Estimates for ideal, clean interfaces

Ta (110) deposited on HfTe5 (010)
functional: ML-predicted r2SCAN+rVV10
separation work: 1.76 J/m^2

LuIr2 (110) deposited on Ga2Se3 (010)
functional: ML-predicted r2SCAN+rVV10
remark: this method failed a lab check: work of separation
separation work: 2.26 J/m^2

Nb5N6 (10-10) deposited on Ba2ZrS4 (001)
functional: ML-predicted r2SCAN+rVV10
remark: this method failed a lab check: work of separation
separation work: 1.91 J/m^2

ScSe (100) deposited on Gd2BiO2 (001)
functional: ML-predicted r2SCAN+rVV10
separation work: 1.71 J/m^2

β-Co (100) deposited on AgYTe2 (001)
functional: ML-predicted r2SCAN+rVV10
remark: this method failed a lab check: work of separation
separation work: 1.5 J/m^2

Ti5Si3 (10-11) deposited on In (101)
functional: ML-predicted r2SCAN+rVV10
separation work: 2.29 J/m^2

TaGe2 (10-11) deposited on LaZn5 (0001)
functional: ML-predicted r2SCAN+rVV10
separation work: 2.52 J/m^2

F-43m BeSe(110) on P2/c ScTaO4(110)
functional: ML-predicted r2SCAN+rVV10
separation work: 1.36 J/m^2

Y (0001) coating on rhombohedral perovskite-type LaAlO3 (11−20)
functional: ML-predicted r2SCAN+rVV10
remark: this method failed a lab check: a work of adhesion's change between two substrates
ideal work of separation (W_sep): 2.33 J/m^2

Nd2O2S (0001) deposited on SrCaSi (100)
functional: ML-predicted r2SCAN+rVV10
separation work: 0.75 J/m^2

ScPd3 (110) deposited on WTe2 (001)
functional: ML-predicted r2SCAN+rVV10
separation work: 1.46 J/m^2

Cr3C2 (001) deposited on Li2CN2 (101)
functional: ML-predicted r2SCAN+rVV10
remark: this method failed a lab check: work of separation
separation work: 0.73 J/m^2

Cmcm ZrSi(111) on I41/amd HfSiO4(110)
functional: ML-predicted r2SCAN+rVV10
remark: this method failed a lab check: work of separation
separation work: 0.96 J/m^2

Cu (001) coating on TaN-ended TaN (10−11) (tungsten carbide type)
functional: ML-predicted r2SCAN+rVV10
remark: this method has passed no lab check, and failed one on pairs that react
ideal work of separation (W_sep): 2.83 J/m^2

NbB (010) deposited on CdTe (110)
functional: ML-predicted r2SCAN+rVV10
remark: this method failed a lab check: work of separation
separation work: 2.14 J/m^2

RbErO2 (0001) deposited on ZnTe (110)
functional: ML-predicted r2SCAN+rVV10
separation work: 0.22 J/m^2